ML-r²SCAN+rVV10 gives amorphous 67.3B$_2$O$_3$-14.5La$_2$O$_3$-18.2TiO$_2$ (mol%) (remark: a learned potential made the glass) a formation energy of -2.9 eV/atom.
ML-r²SCAN+rVV10 predicts that amorphous Al48B40As12 oxynitride with 16% N (remark: a learned potential made the glass) has a formation energy of -2.4 eV/atom.
ML-r²SCAN+rVV10 predicts that a-In$_{33}$S$_{67}$ (remark: a learned potential made the glass) has a formation energy of -0.5 eV/atom.
ML-r²SCAN+rVV10 predicts that a-Ti$_{18}$In$_{26}$S$_{56}$ (remark: a learned potential made the glass) has a formation energy of -0.9 eV/atom.
ML-r²SCAN+rVV10 predicts that amorphous 66.7SnO$_2$-25.8Na$_2$O-7.5MgO (mol%) (remark: a learned potential made the glass) has a formation energy of -1.9 eV/atom.
ML-r²SCAN+rVV10 predicts that a-Si$_{0.7}$Sr$_{0.3}$O$_{0.886}$N$_{0.543}$ (remark: a learned potential made the glass) has a formation energy of -2.4 eV/atom.
ML-r²SCAN+rVV10 gives a-Ge$_{54}$As$_{15}$Te$_{31}$ (remark: a learned potential made the glass) a formation energy of 0.1 eV/atom.
ML-r2SCAN predicts that amorphous Fe76B14Mo10 (remark: a learned potential made the glass) has a formation energy of 0.1 eV/atom.
ML-r²SCAN+rVV10 gives amorphous 31.7In$_2$O$_3$-62.1MgO-6.2B$_2$O$_3$ (mol%) (remark: a learned potential made the glass) a formation energy of -2.3 eV/atom.
ML-r²SCAN+rVV10 predicts that amorphous B41Zn40Ge19 oxide (remark: a learned potential made the glass) has a formation energy of -2.0 eV/atom.
ML-r2SCAN gives amorphous Zr64Al24Ta12 (remark: a learned potential made the glass) a formation energy of -0.1 eV/atom.
ML-r²SCAN+rVV10 predicts that amorphous 57.5B$_2$O$_3$-31.5MgO-11SiO$_2$ (mol%) (remark: a learned potential made the glass) has a formation energy of -2.6 eV/atom.
ML-r²SCAN+rVV10 gives a-Ge$_{40}$Si$_{48}$Se$_{12}$ (remark: a learned potential made the glass) a formation energy of 0.1 eV/atom.
ML-r²SCAN+rVV10 predicts that amorphous 57P$_2$O$_5$-32Y$_2$O$_3$-7La$_2$O$_3$-4Al$_2$O$_3$ (mol%) (remark: a learned potential made the glass) has a formation energy of -3.1 eV/atom.
ML-r²SCAN+rVV10 gives a-Ag$_{97}$O$_3$ (2.122 g/cc) (remark: a learned potential made the glass) a formation energy of 0.0 eV/atom.
ML-r²SCAN+rVV10 predicts that a-As$_{32}$Sb$_{30}$Te$_{38}$ (remark: a learned potential made the glass) has a formation energy of 0.1 eV/atom.